Approximate values from a learned model

When the Sc₀.₅Bi₀.₅LuO₃/Sr₀.₅Pb₀.₅ZrO₃ interface on KTaO₃(001) is calculated with an ML model of a dielectric-dependent hybrid + SOC (remark: this method failed a lab check), the valence band offset (first layer relative to the second layer) is 0.12 eV.
We ran ML-r2SCAN meta-GGA on amorphous 85.6HfO₂-7Nb₂O₅-7.5SiO₂ (mol%) (remark: a learned potential made the glass) and found that its static relative permittivity is 18.3.
When N substituting for Te (N_Te) in Cu₂Al₂TeS₃ (C2) is calculated with ML-r2SCAN with HSE06 band edges (remark: further charges may be stable), the (0/1−) charge transition level above the VBM is 0.28 eV.
When Ga in Cu at 400 K is calculated with ML-r2SCAN meta-GGA, the free energy of grain boundary segregation is -0.23 eV.
We ran ML-r2SCAN meta-GGA on sodium zirconium oxide (Na₂ZrO₃) (C2/m) (at 300 K) and found that its isotope-pure lattice thermal conductivity (LTC) is 4.8 W/(m K).
We ran ML-r2SCAN meta-GGA on CaPb(CO₃)₂ (P2₁/c) (remark: without LO-TO splitting) and found that its top zone-centre optical mode is 1497 cm-1.
We ran ML-r2SCAN+rVV10 on ZrSiS(001)/Pd₄S(001) (remark: this method failed a lab check) and found that its separation work is 2.07 J m-2.
We ran ML-r2SCAN meta-GGA on Li₅ErAlPO₈ (P1̄) and found that its clamped-ion dielectric permittivity ε(∞) is 2.94.
We ran ML-r2SCAN+U and HSE06 on CaMnGeSe₄ (Pnma) and found that its static k value is 10.8.
When the (310) PaSc₃Os₄ surface (Im3̄m) is calculated with ML-r2SCAN meta-GGA, the workfunction is 3.40 eV.
We ran ML-r2SCAN+rVV10 on amorphous Si54Nb24La22 oxide (remark: a learned potential made the glass) and found that its mass density is 3.84 g cm⁻³.
We ran ML-r2SCAN meta-GGA on Ce₂U₂S₇ (Imm2) and found that its bare plasma frequency ωpl is 0.46 eV.
We ran ML-r2SCAN with HSE06 band edges on a Mn interstitial (Mnᵢ) in Mg₃ZnO₄ (Cm) (in the growth that favours it most) (remark: further charges may be stable) and found that its defect formation energy E^f for a mid-gap Fermi level is 2.02 eV.
When the In₀.₈₇₅Al₀.₁₂₅As₀.₈₁₂₅Sb₀.₁₈₇₅/In₀.₂₅Ga₀.₇₅As₀.₆₂₅Sb₀.₃₇₅ interface on InAs(110) is calculated with ML-HSE06 + SOC (remark: this method failed a lab check), the conduction band offset (second layer relative to the first layer) is -0.03 eV.
When Li₁₁Co₂O₈ (Pm3̄m) is calculated with ML-r2SCAN+U, the compression modulus is 88 GPa.
When monolayer PbI₂ contacted by Sn(100) is calculated with ML-r2SCAN+rVV10 with HSE06 band edges (remark: this method failed a lab check), the Schottky barrier to the conduction band is -0.06 eV.